# Output of a DFT surrogate for real and hypothetical materials (not first-principles results)

ML-HSE06 run on Cs2CdGeSe3S [Cm], Cs vacancy (remark: further charges may be stable) finished: (0/-1) defect level above the top of the valence band = 0.5 eV
ML-LDA run on Ni3MgBa intermetallic [Pm-3m, No. 221] finished: K0 = 75 GPa
ML-r2SCAN with HSE06 band edges run on ScSe on AlGaN2(10-10) (remark: this method failed a lab check) finished: n-type Schottky barrier height = 1.6 eV
ML-HSE06 run on amorphous Se56Y44 oxide (remark: a learned potential made the glass) finished: estimated band gap (tail states included) = 4.6 eV
ML-r²SCAN run on calcium ruthenium tungsten oxide Ca4RuWO8 [Pnma, No. 62], (100) face finished: surface energy σ = 1.1 J/m2
ML-r2SCAN+rVV10 run on BaRaSiS4 [P4/mmm, No. 123] (remark: without LO-TO splitting) finished: highest-frequency Γ mode without LO–TO splitting = 543 cm-1
ML-r2SCAN with HSE06 band edges run on Mg2HgZnS4 [I-42m], Li on Zn's site, in the growth that favours it most (remark: further charges may be stable) finished: formation energy (EF = Eg/2) = 0.3 eV
ML-r2SCAN+U run on Cu9Ge13Mo2O8 [P-1, No. 2] finished: K0 = 81 GPa